Surrogate-model predictions

At the ML-HSE06 level, Re on Hf's site next to Sn on Hf's site in monoclinic HfO2 (space group P21/c) (remark: shallow levels aren't counted) shows a +1/0 charge-state transition energy above the VBM of 3.77 eV.

According to ML-estimated HSE06, the Cd_Zr substitutional defect as a nearest neighbour of H at an interstitial site in monoclinic ZrO2 (remark: shallow levels aren't counted) has a (+2/+1) level measured from the valence band maximum of 0.2 eV.

According to ML-estimated HSE06, a Be_In substitution beside B substituting for In in bixbyite In2O3 (remark: shallow levels aren't counted) has a transition level above valence band (+1/0) of 1.09 eV.

According to surrogate HSE06, the nearest-neighbour pair of Se substituting for O and the Al-on-Zr substitution in HfZrO4 (space group Pc) (an ordered alloy) (remark: shallow levels aren't counted) has a E(+1/-1) − E_VBM of 2.19 eV.

According to surrogate HSE06, Al on B's site next to interstitial Mn in cubic BN (remark: shallow levels aren't counted) has a transition level above valence band (+3/+2) of 0.49 eV.

At the ML-estimated HSE06 level, an Al_C substitution paired with germanium at a silicon site in 4H-SiC (remark: shallow levels aren't counted) shows a ε(+2/+1) referenced to the valence band edge of 0.36 eV.

At the ML-estimated HSE06 level, Te on N's site next to interstitial N in wurtzite AlN (space group P63mc) (remark: shallow levels aren't counted) shows a +1/0 level relative to the VBM of 1.99 eV.

At the ML-HSE06 level, a Bi_C substitution paired with silicon in place of one carbon atom in C (space group Fd-3m) (remark: shallow levels aren't counted) shows a position of the +2/+1 level above the VBM of 0.1 eV.

At the estimated HSE06 level, the Te_O-Zn_Ga complex in beta-Ga2O3 (space group C2/m) (remark: shallow levels aren't counted) shows a transition level for +1/-1 relative to the VBM of 2.13 eV.

At the ML-predicted HSE06 level, substitutional Be on the Ga site paired with the N_i defect at nearest-neighbour distance in wurtzite GaN (space group P63mc) (remark: shallow levels aren't counted) shows a ε(+1/0) − E_V of 1.03 eV.

According to surrogate HSE06, a complex of substitutional C on the N sublattice and a Sn atom occupying a Si site in β-Si3N4 (remark: shallow levels aren't counted) has a ε(+1/0) referenced to the valence band edge of 1.29 eV.